Neural-network predictions for materials that may not exist (not simulated directly)

Formula & Symmetry & System & Method & Remark & Result \\
\hline
amorphous SiO$_{2}$/HfO$_{2}$ stack with an oxide layer whose cations are 75% beryllium and 25% lutetium & - & - & ML-r2SCAN & a learned potential made the glass; this method failed a lab check; the HfO2 is largely crystalline & threshold voltage shift -0.034 V \\
CaNp$_{2}$CO$_{4}$ & #166 & (10$\bar{1}$1) surface plane & ML-r2SCAN & - & ionization potential (IP) 3.23 eV \\